Predictions of a model fitted to DFT

When amorphous Sb24B16S39Te21 is calculated with ML-r2SCAN with HSE06's shift (remark: a learned potential made the glass; this method failed a lab check), the estimated Tauc gap is 1.22 eV.
When amorphous C81H12Ge7 (2.319 g/cm3) is calculated with ML-r2SCAN+rVV10 (remark: a learned potential made the glass), the Young's modulus is 243 GPa.